* glassy Ta0.54Si0.46: ML-r2SCAN with HSE06's shift (remark: a learned potential made the glass; this method failed a lab check) estimated Tauc gap 2.95 eV
* amorphous Si91K9 oxide: ML-r2SCAN with HSE06's shift (remark: a learned potential made the glass; this method failed a lab check) estimated Tauc gap 7.41 eV
* glassy Si0.18Sb0.25Te0.11Se0.46: ML-r2SCAN with HSE06's shift (remark: a learned potential made the glass; this method failed a lab check) estimated Tauc gap 1.25 eV
* glassy aluminum silicon boron oxynitride (Si/(Al+Si+B) = 0.28, B/(Al+Si+B) = 0.2, N/(N+O) = 0.32): ML-r2SCAN with HSE06's shift (remark: a learned potential made the glass; this method failed a lab check) estimated Tauc gap 5.31 eV
* glassy zirconium lanthanum oxynitride (La/(Zr+La) = 0.44, N/(N+O) = 0.4): ML-r2SCAN with HSE06's shift (remark: a learned potential made the glass; this method failed a lab check) estimated Tauc gap 3.15 eV
* glassy B0.45Si0.25K0.24Al0.06O1.39: ML-r2SCAN with HSE06's shift (remark: a learned potential made the glass; this method failed a lab check) estimated Tauc gap 6.85 eV
* glassy Al0.7Y0.3O1.5: ML-r2SCAN with HSE06's shift (remark: a learned potential made the glass; this method failed a lab check) estimated Tauc gap 5.77 eV
* amorphous Ni oxynitride with 17% N: ML-r2SCAN with HSE06's shift (remark: a learned potential made the glass; this method failed a lab check) estimated Tauc gap 3.30 eV
* glassy Sn0.34W0.25Ga0.21Ge0.2O2.15: ML-r2SCAN with HSE06's shift (remark: a learned potential made the glass; this method failed a lab check) estimated Tauc gap 3.87 eV
* glassy Y0.32As0.27Te0.3S0.11: ML-r2SCAN with HSE06's shift (remark: a learned potential made the glass; this method failed a lab check) estimated Tauc gap 1.51 eV
* glassy Zr0.37Y0.28Hf0.27Ti0.08O1.86: ML-r2SCAN with HSE06's shift (remark: a learned potential made the glass; this method failed a lab check) estimated Tauc gap 4.63 eV
* glassy lanthanum yttrium silicon oxynitride (Y/(La+Y+Si) = 0.31, Si/(La+Y+Si) = 0.29, N/(N+O) = 0.5): ML-r2SCAN with HSE06's shift (remark: a learned potential made the glass; this method failed a lab check) estimated Tauc gap 3.37 eV